Within ML-r²SCAN+rVV10, FeH2Br (R-3m) is found to have a vib. free energy (100 K) of 122.4 meV atom⁻¹.
Lu2Ti2Pb2Au4O17 (Fd-3m) was studied in ML-r²SCAN, where its vib. free energy (100 K) equals 60.1 meV atom⁻¹.
Al2SbTe (P-3m1) was studied in ML-r²SCAN+rVV10, where its vib. free energy (100 K) equals 29.1 meV atom⁻¹.
Cu3NbSe3S (Pmc21) was studied in ML-r²SCAN, where its vib. free energy (100 K) equals 26.3 meV atom⁻¹.
Ni7SnTa16O48 (P-1) was studied in ML-r²SCAN+U, where its vib. free energy (100 K) equals 67.0 meV atom⁻¹.
Within ML-r²SCAN+U, ZnVO(CoO4) (P-1) is found to have a vib. free energy (100 K) of 70.6 meV atom⁻¹.
LiLa4AgAs2P2O2 (P-1) was studied in ML-r²SCAN, where its vib. free energy (100 K) equals 30.5 meV atom⁻¹.
Within ML-r²SCAN, Cu2CdSb2 (Cmc2_1) is found to have a vib. free energy (100 K) of 12.2 meV atom⁻¹.
Within ML-r²SCAN+rVV10, SrSb4Se8 (R-3m) is found to have a vib. free energy (100 K) of 11.9 meV atom⁻¹.
orthorhombic Rb2MoO4 (Pnma) was studied in ML-r²SCAN, where its vib. free energy (100 K) equals 47.2 meV atom⁻¹.
Li3V6In2IrO21 (R32) was studied in ML-r²SCAN, where its vib. free energy (100 K) equals 72.5 meV atom⁻¹.
Within ML-r²SCAN, YBi3O9 (P-31m) is found to have a vib. free energy (100 K) of 57.9 meV atom⁻¹.
BeCdSi2As4 (I-4) was studied in ML-r²SCAN+rVV10, where its vib. free energy (100 K) equals 41.7 meV atom⁻¹.
BaCuO2 (Cmcm) was studied in ML-r²SCAN, where its vib. free energy (100 K) equals 44.0 meV atom⁻¹.
Within ML-r²SCAN, BaSnF6 (P21/c) is found to have a vib. free energy (100 K) of 44.7 meV atom⁻¹.
Within ML-r²SCAN, SrPt4P6 (C2/m) is found to have a vib. free energy (100 K) of 44.1 meV atom⁻¹.
Within ML-r²SCAN, IrAs2 (P1) is found to have a vib. free energy (100 K) of 34.6 meV atom⁻¹.
Na2NiCr2Se6 (C2/m) was studied in ML-r²SCAN, where its vib. free energy (100 K) equals 24.7 meV atom⁻¹.
MgZnMnSiO6 (Cmce) was studied in ML-r²SCAN, where its vib. free energy (100 K) equals 80.7 meV atom⁻¹.
Zr4Si4GeMo3 (P4/n) was studied in ML-r²SCAN, where its vib. free energy (100 K) equals 41.2 meV atom⁻¹.
Cu2MgTa2O8 (R3m) was studied in ML-r²SCAN+U, where its vib. free energy (100 K) equals 64.7 meV atom⁻¹.
Within ML-r²SCAN+U, MgCd3O4 (Cmmm) is found to have a vib. free energy (100 K) of 45.2 meV atom⁻¹.
VIn2NiAs2O9 (I-4m2) was studied in ML-r²SCAN+U, where its vib. free energy (100 K) equals 64.0 meV atom⁻¹.
Mn2Zr3 (P4_132) was studied in ML-r²SCAN, where its vib. free energy (100 K) equals 23.1 meV atom⁻¹.